Learned estimates of DFT results for materials that may not exist:

According to ML-r2SCAN, the barium–gallium anti-site defect pair in orthorhombic BaGa₂ (space group Imma) (charge: 0) has an antisite pair formation energy (nearby sites) of 3.30 eV.
At the ML-r2SCAN+rVV10 level, Sn and Zn on each other's sites in La6ZnSn2 (space group P-62m) (charge: 0) shows an antisite pair formation energy (nearby sites) of 0.38 eV.
According to ML-r2SCAN, the carbon–germanium anti-site defect pair in hexagonal Th₅Nb₅Ge₆C (space group P6₃/mcm) (charge: 0) has an antisite pair formation energy (nearby sites) of 2.91 eV.
At the ML-r2SCAN level, the calcium–rhodium anti-site defect pair in tetragonal Ca₂RhF₆ (space group P4₂/mnm) (charge: 0) shows an antisite pair formation energy (nearby sites) of 0.95 eV.
At the ML-r2SCAN level, Al and V on each other's sites in V3Al (space group Pm-3n) (charge: 0) shows an antisite pair formation energy (nearby sites) of 0.37 eV.
According to ML-r2SCAN, the chromium–yttrium anti-site defect pair in triclinic LaYCrO₆ (space group P1̄) (charge: 0) has an antisite pair formation energy (nearby sites) of 3.54 eV.
At the ML-r2SCAN level, Sc and Ge on each other's sites in Sc2SnGe (space group Cmcm) (charge: 0) shows an antisite pair formation energy (nearby sites) of 3.46 eV.
At the ML-r2SCAN level, the nickel–indium anti-site defect pair in orthorhombic Ni₂In (space group Pnma) (charge: 0) shows an antisite pair formation energy (nearby sites) of 1.14 eV.
At the ML-r2SCAN level, P and Si on each other's sites in CaNi2SiP (space group I4mm) (charge: 0) shows an antisite pair formation energy (nearby sites) of 0.48 eV.
At the ML-r2SCAN level, the copper–molybdenum anti-site defect pair in triclinic CuMoO₄ (space group P1̄) (charge: 0) shows an antisite pair formation energy (nearby sites) of 3.17 eV.
According to ML-r2SCAN+rVV10, the indium–germanium anti-site defect pair in trigonal In₂Ge (space group P3̄m1) (charge: 0) has an antisite pair formation energy (nearby sites) of 0.36 eV.
According to ML-r2SCAN+rVV10, the sulfur–selenium anti-site defect pair in monoclinic ordered SiSe₀.₅S₁.₅ (space group Cm) (charge: 0) has an antisite pair formation energy (nearby sites) of 0.02 eV.
At the ML-r2SCAN+rVV10 level, the potassium–hafnium anti-site defect pair in triclinic K₄HfAl₆O₁₃ (space group P1̄) (charge: 0) shows an antisite pair formation energy (nearby sites) of 3.73 eV.
At the ML-r2SCAN level, the calcium–gallium anti-site defect pair in garnet-type Ca₃Ga₂Ge₃O₁₂ (charge: 0) shows an antisite pair formation energy (nearby sites) of 2.69 eV.
According to ML-r2SCAN, the silicon–tantalum anti-site defect pair in hexagonal SiTaS₂ (space group P6₃/mmc) (charge: 0) has an antisite pair formation energy (nearby sites) of 3.96 eV.
According to ML-r2SCAN, the gallium–manganese anti-site defect pair in hexagonal Mn₆V₅Ga₄C₅ (space group P6₃/mmc) (charge: 0) has an antisite pair formation energy (nearby sites) of 1.69 eV.
At the ML-r2SCAN+rVV10 level, the selenium–manganese anti-site defect pair in orthorhombic MnSe₅ (space group Cmcm) (charge: 0) shows an antisite pair formation energy (nearby sites) of 1.68 eV.
At the ML-r2SCAN+rVV10 level, the arsenic–lead anti-site defect pair in rhombohedral As₄Pb₃ (space group R3̄m) (charge: 0) shows an antisite pair formation energy (nearby sites) of 0.48 eV.
According to ML-r2SCAN, the bismuth–manganese anti-site defect pair in orthorhombic Zr₁₈Mn₃Sn₃Bi₄ (space group Cmcm) (charge: 0) has an antisite pair formation energy (nearby sites) of 1.23 eV.
At the ML-r2SCAN level, the palladium–arsenic anti-site defect pair in orthorhombic MgPd₂As (space group Cmcm) (charge: 0) shows an antisite pair formation energy (nearby sites) of 1.62 eV.
At the ML-r2SCAN level, Nb and Pt on each other's sites in NbPtGe (space group Pnma) (charge: 0) shows an antisite pair formation energy (nearby sites) of 1.60 eV.
At the ML-r2SCAN level, the magnesium–nitrogen anti-site defect pair in orthorhombic Ti₅Mg₄N (space group Immm) (charge: 0) shows an antisite pair formation energy (nearby sites) of 2.62 eV.
According to ML-r2SCAN, the tin–arsenic anti-site defect pair in orthorhombic AlSnAsO₄ (space group Pnma) (charge: 0) has an antisite pair formation energy (nearby sites) of 1.81 eV.
According to ML-r2SCAN, the palladium–copper anti-site defect pair in cubic Zr₄Pd₃CuSn₄ (space group P4̄3m) (charge: 0) has an antisite pair formation energy (nearby sites) of 0.42 eV.
At the ML-r2SCAN+rVV10 level, Bi and Ga on each other's sites in BiGa2S4 (space group P4/nnc) (charge: 0) shows an antisite pair formation energy (nearby sites) of 2.09 eV.
At the ML-r2SCAN level, the cesium–molybdenum anti-site defect pair in tetragonal Cs₃Mo₂N₅ (space group I4₁) (charge: 0) shows an antisite pair formation energy (nearby sites) of 5.16 eV.
According to ML-r2SCAN, the lithium–strontium anti-site defect pair in orthorhombic Li₃Sr₂SbO₆ (space group Fddd) (charge: 0) has an antisite pair formation energy (nearby sites) of 1.37 eV.
At the ML-r2SCAN+U level, the tantalum–lead anti-site defect pair in cubic Pb₂AlTaO₆ (space group Fm3̄m) (charge: 0) shows an antisite pair formation energy (nearby sites) of 5.01 eV.
At the ML-r2SCAN+rVV10 level, Er and Pm on each other's sites in Tl3Pm2ErSe6 (space group C2/m) (charge: 0) shows an antisite pair formation energy (nearby sites) of -0.01 eV.
At the ML-r2SCAN level, the aluminum–zirconium anti-site defect pair in cubic Co₂ZrAl (space group Fm3̄m) (charge: 0) shows an antisite pair formation energy (nearby sites) of 2.02 eV.
At the ML-r2SCAN level, Ga and Mg on each other's sites in Mg2Al2GaFe6Ir5Pt2 (space group P4/mbm) (charge: 0) shows an antisite pair formation energy (nearby sites) of 0.40 eV.
At the ML-r2SCAN level, the strontium–calcium anti-site defect pair in orthorhombic SrCa₂O₃ (space group Immm) (charge: 0) shows an antisite pair formation energy (nearby sites) of 0.12 eV.